Estimated by a model fitted to DFT

Cr(100) on ZrRh₃(111) | surrogate r²SCAN+rVV10 | work of separation: 3.87 J/m2
Ni(111) on Ag(100) | surrogate r²SCAN+rVV10 | work of separation: 2.84 J/m2
MoC(101̄0) on SrS₂(001) | surrogate r²SCAN+rVV10 (remark: this method failed a lab check: work of separation) | work of separation: 1.99 J/m2
ScB₁₂(110) on cubic CdSe(110) | surrogate r²SCAN+rVV10 (remark: this method failed a lab check: work of separation) | work of separation: 1.53 J/m2
HoHg(111) on CaTe(100) | surrogate r²SCAN+rVV10 (remark: this method failed a lab check: work of separation) | work of separation: 0.99 J/m2
TaP(001) on Sc₂C(0001) | surrogate r²SCAN+rVV10 | work of separation: 3.22 J/m2
Fe₄N(111) on Si₂N₂O(100) | surrogate r²SCAN+rVV10 (remark: this method failed a lab check: work of separation) | work of separation: 3.09 J/m2
AgAlS₂(101) on NaCl(110) | surrogate r²SCAN+rVV10 | work of separation: 0.45 J/m2
Ag(111) on tetragonal GeO₂(101) | surrogate r²SCAN+rVV10 (remark: this method failed a lab check: work of separation) | work of separation: 0.97 J/m2
Pmmn Ag3Sn(100) on Im-3m Mo(100) | surrogate r²SCAN+rVV10 | work of separation: 3.24 J/m2
K(100) on LaS(100) | surrogate r²SCAN+rVV10 | work of separation: 0.27 J/m2
Ni(001) coating on IrO₂(110) (rutile type) | surrogate r²SCAN+rVV10 (remark: this method has passed no lab check, and failed one on pairs that react) | work of separation: 3.15 J/m2
CoGa(110) on ZrAl₃(101) | surrogate r²SCAN+rVV10 | work of separation: 3.06 J/m2
ThSiO₄(100) on Si₂CN₄(100) | surrogate r²SCAN+rVV10 | work of separation: 0.85 J/m2
Ba₂TiSi₂O₈(100) on AlInN₂(010) [wurtzite (10-10)] | surrogate r²SCAN+rVV10 | work of separation: 1.13 J/m2
Ni₅Ge₃(100) on cubic TaN(100) | surrogate r²SCAN+rVV10 | work of separation: 2.76 J/m2
Li(110) on Ni2Si(210) (Co2Si structure) | surrogate r²SCAN+rVV10 (remark: this method has passed no lab check, and failed one on pairs that react) | work of separation: 2.35 J/m2
YSe(100) on CoB(210) | surrogate r²SCAN+rVV10 | work of separation: 2.68 J/m2
Pnnm NiSb2(010) on Pmmn Cu3Al(001) | surrogate r²SCAN+rVV10 | work of separation: 1.63 J/m2
Fddd TiSi2(111) on Cmce BaB2Se6(001) | surrogate r²SCAN+rVV10 (remark: this method failed a lab check: work of separation) | work of separation: 0.44 J/m2
NbP(103) on VTc(100) | surrogate r²SCAN+rVV10 | work of separation: 4.18 J/m2
BaSnO₃(100) on DyNiSb(100) | surrogate r²SCAN+rVV10 | work of separation: 2.24 J/m2
P63/mmc Sr(0001) on I4/mcm CuAl2(101) | surrogate r²SCAN+rVV10 | work of separation: 1.75 J/m2
Pnma Nb2C(011) on R-3 CaSnO3(01-12) | surrogate r²SCAN+rVV10 (remark: this method failed a lab check: work of separation) | work of separation: 2.11 J/m2
P4/mmm PdHg(110) on P6/mmm AlB2(0001) | surrogate r²SCAN+rVV10 | work of separation: 2.72 J/m2
Pm-3m YZn(100) on R-3c Fe2O3(10-11) | surrogate r²SCAN+rVV10 (remark: this method failed a lab check: work of separation) | work of separation: 3.86 J/m2
AgAlO₂(112̄0) on AlN(101̄0) | surrogate r²SCAN+rVV10 | work of separation: 2.45 J/m2
YGe₃(010) on CsN₃(100) | surrogate r²SCAN+rVV10 (remark: this method failed a lab check: work of separation) | work of separation: 0.97 J/m2
GdSb(100) on Nb₅Se₄(100) | surrogate r²SCAN+rVV10 | work of separation: 1.07 J/m2
SiC(110) [F4̄3m] on Sr₄P₂O(001) | surrogate r²SCAN+rVV10 | work of separation: 1.14 J/m2
V₃Ge(110) on Y₂C(0001) | surrogate r²SCAN+rVV10 | work of separation: 2.65 J/m2
AuSn₄(010) on Nb(100) | surrogate r²SCAN+rVV10 | work of separation: 3.11 J/m2